Estimates for ideal, clean interfaces

I4/m Ta4N5(100) on P4/mmm TaRu(110); ML-predicted r2SCAN+rVV10; W_sep: 3.93 J m⁻²
R3c BiAlO3(11-20) on Pm-3m Sr3BiN(110); ML-predicted r2SCAN+rVV10; W_sep: 1.45 J m⁻²
magnesium silicon arsenide (101)/cesium fluoride (110) interface; ML-predicted r2SCAN+rVV10; W_sep: 0.86 J m⁻²
barium(110)/Ti-terminated 312 MAX-structured titanium aluminum carbide 312 (0001) stack; ML-predicted r2SCAN+rVV10 (remark: this method has passed no lab check, and failed one on pairs that react); W_sep: 1.71 J m⁻²